Surrogate-model predictions

estimated r2SCAN predicts that Be_int^+2 in Cu2O (cuprite) has a migration barrier of 0.53 eV.
estimated HSE06 predicts that the nearest-neighbour pair of substitutional Ta on the Al site and the Sc_Al substitutional defect in α-Al2O3 (remark: shallow levels aren't counted) has a thermodynamic charge transition level (-1/-2) from the valence band of 7.37 eV.
estimated HSE06 gives the nearest-neighbour pair of interstitial C and a single Zn atom replacing Ge in diamond-cubic Ge (Fd-3m) (remark: shallow levels aren't counted) an energy of the 0/-1 transition above the valence band top of 0.29 eV.
ML-predicted HSE06 predicts that the Hf_In-Mn_i pair in bixbyite In2O3 (remark: shallow levels aren't counted) has a +2/+1 ionization level above the VBM of 2.16 eV.